# Properties predicted by machine learning for known or invented materials (not simulated directly)

crystal & symmetry & case & functional & result \\
\hline
Mg6ZrO8 & Fm-3m & at 300 K & ML-r2SCAN meta-GGA & four-phonon scattering as a percentage of all scattering of heat-carrying phonons 5.8 \\
Ag2RuCl6 & P4/mnc & - & ML-r2SCAN meta-GGA & energy separation to the next conduction band of the same spin 0.01 eV \\
LaCuI & P63/mmc & - & ML-r2SCAN meta-GGA & energy by which FM order is favored over the best competing order 0 meV per magnetic atom \\
Zr3Rh2Ir & Cmmm & - & ML-r2SCAN meta-GGA & imaginary dielectric function ε_2 (interband only) at 5 eV 13.9 \\
YScZn6 & P4/mmm & - & ML-r2SCAN meta-GGA & electronic density of states at the Fermi level N(E_F) 0.416 per eV per atom \\
Y5Sc & P-62m & - & ML-r2SCAN meta-GGA & mass per unit volume 4.23 g/cm3 \\
Sm2YW3O9 & C2/m & - & ML-r²SCAN+U & m_e*[001] 1.86 mₑ \\
AgNP2Se6 & C2 & - & ML-r²SCAN+rVV10 & phonon free energy F_ph(100 K) 33.1 meV per atom \\
Hf7ZrSiO18(100) slab & P212121 & from the bulk band edges & ML-HSE06 hybrid DFT & electron affinity (EA) 2.09 eV \\
MgOsSe4 & Pna21 & - & ML-r2SCAN meta-GGA & net magnetization 0.000 μB per atom \\
Bi2AlSe4I & C2/m & - & ML-r²SCAN+rVV10 shifted to the HSE06 gap & η_max of an ideal 0.5 μm thick solar cell (direct transitions only) 17.0 % \\
Ta5BaRu4 & P4/mmm & - & ML-r2SCAN meta-GGA & L* (CIELAB colour) 77.7 \\
ZnMn2GaO6 & P1 & - & ML-HSE06 hybrid DFT & predicted direct gap E_g^dir 1.82 eV \\
SrMg2Sc3Zn4Ga8 & R3m & - & ML-r2SCAN meta-GGA & ρ × λ (worst axis) 31.9 ×10⁻¹⁶ Ω m² \\
LiPtRhO4 & P21/m & nitrogen atom occupying an oxygen lattice site (NO) & ML-r²SCAN, against HSE06's band edges & depth of the defect's deepest level from the nearer band edge 1.04 eV \\
Mn5NaBr2 & I4/mmm & - & ML-r2SCAN meta-GGA & net magnetization 0.001 μB per atom \\
zincblende MgO & - & neutral oxygen vacancy defect (VO), O-rich limit & ML-r2SCAN meta-GGA & unrelaxed formation energy E_f 6.7 eV \\
C2H6N4NaO4V & C2/c & - & ML-HSE06 hybrid DFT & normal-incidence reflectance below the band gap 0.0593 \\
PtBa3O9 & C2/c & - & ML-r2SCAN meta-GGA & cohesive energy with SOC 4.41 eV atom⁻¹ \\
CaVC2 & P21/c & - & ML-r2SCAN meta-GGA & stiffness coefficient c12 75 GPa \\
VSe & P4/nmm & - & ML-r2SCAN meta-GGA & cohesive energy E_c 4.41 eV atom⁻¹ \\
PrGa2Zn2 & I4/mmm & - & ML-r2SCAN meta-GGA & unscreened plasma energy of the conduction electrons 5.03 eV \\
La2CuGa4Zn3 & P-4m2 & - & ML-r2SCAN meta-GGA & Poisson's ratio (μ) 0.263 \\
YNiPdV & F-43m & - & ML-r2SCAN meta-GGA & R(450 nm) 46.1 % \\
junction between In0.1875Ga0.8125As0.5625P0.4375 and Al0.0625Ga0.9375As0.75P0.25, pseudomorphic on In0.25Al0.75As(001) & - & - & ML-HSE06 + SOC & predicted E_g(second layer) 1.22 eV \\
Sr2La4Mg9Zn3Rh & Fmm2 & - & ML-r2SCAN meta-GGA & T_lum (film thickness 10 nm) 30.0 % \\
Y2HfGa3Si6Ag2 & P3m1 & - & ML-r2SCAN meta-GGA & root mean square (RMS) electron velocity on the Fermi surface 6.42 ×10⁵ m/s \\
Sr2GeTeO7 & Pmc21 & - & ML-r2SCAN meta-GGA & Debye temperature from the mean phonon frequency 689 K \\
film of P4/mbm V3B2(201) on Pm-3m Ti3AlC(110) & - & - & ML-r²SCAN+rVV10 & work function of the film minus that of the substrate 1.12 eV \\
Sc5CrCo3Ni2Pt12 & P21/m & - & ML-r2SCAN meta-GGA & D(E_F) with spin-orbit interaction 0.534 per eV per atom \\
CrHfFe2 & Immm & - & ML-r2SCAN meta-GGA & volume-normalised absorption cross-section of a small spherical particle in water over 400–700 nm 10.9 μm²/μm³ \\
Sr3Ir7Au4 & C2/m & - & ML-r2SCAN meta-GGA & stiffness coefficient c13 99 GPa \\